{"compound": "(301)-oriented As₄CdS₇Si₄ surface", "space_group": "No. 139", "method": "ML-r2SCAN+D4", "VBM depth below vacuum [eV]": 5.30}
{"compound": "Cu₂GeMgTe₄", "space_group": "No. 146", "system": "N dopant on a Te site", "method": "ML-r2SCAN+rVV10 with HSE06 band edges", "remark": "further charges may be stable", "trap level Et − Ev (0/−1) [eV]": 0.04}